At the ML-r2SCAN+D3 level, non-crystalline GeSiAsS (atomic ratio Ge:Si:As:S = 12:11:37:40) (remark: a learned potential made the glass) shows a formation energy per atom of -0.20 eV atom⁻¹. At the ML-r²SCAN level, non-crystalline Si29.6Y4.4O65.9 (remark: a learned potential made the glass) shows a formation energy per atom of -3.01 eV atom⁻¹. According to ML-r²SCAN, non-crystalline Si–Ti–La–O–N (18.4 at.% Si, 11.1 at.% Ti, 7.4 at.% La, 49.2 at.% O and 13.9 at.% N) (remark: a learned potential made the glass) has a formation energy per atom of -2.70 eV atom⁻¹. At the ML-r²SCAN level, non-crystalline Al–Si–O–N (23.2 at.% Al, 17.5 at.% Si, 37.9 at.% O and 21.3 at.% N) (remark: a learned potential made the glass) shows a formation energy per atom of -2.29 eV atom⁻¹. According to ML-r2SCAN+D3, amorphous Ge15Ga6Ta7Te64As8 (remark: a learned potential made the glass) has a formation energy per atom of -0.06 eV atom⁻¹. According to ML-r²SCAN, non-crystalline Ga–O–N (40.6 at.% Ga, 56.4 at.% O and 3 at.% N) (remark: a learned potential made the glass) has a formation energy per atom of -2.16 eV atom⁻¹. According to ML-r2SCAN+D3, non-crystalline SiSbTeS (atomic ratio Si:Sb:Te:S = 22:6:13:59) (remark: a learned potential made the glass) has a formation energy per atom of -0.42 eV atom⁻¹. According to ML-r²SCAN, non-crystalline Si28.8Al3.5Mg2.4O65.3 (remark: a learned potential made the glass) has a formation energy per atom of -2.93 eV atom⁻¹. According to ML-r²SCAN, amorphous Ta55Si45 oxynitride with 31% N (remark: a learned potential made the glass) has a formation energy per atom of -2.24 eV atom⁻¹. According to ML-r²SCAN, non-crystalline Si–Al–Y–O–N (26.2 at.% Si, 10.6 at.% Al, 1.1 at.% Y, 45.9 at.% O and 16.1 at.% N) (remark: a learned potential made the glass) has a formation energy per atom of -2.43 eV atom⁻¹. At the ML-r2SCAN+D3 level, amorphous Ge26Sb40Se25Te9 (remark: a learned potential made the glass) shows a formation energy per atom of -0.02 eV atom⁻¹. According to ML-r2SCAN+D3, non-crystalline GePS (atomic ratio Ge:P:S = 16:14:70) (remark: a learned potential made the glass) has a formation energy per atom of -0.22 eV atom⁻¹.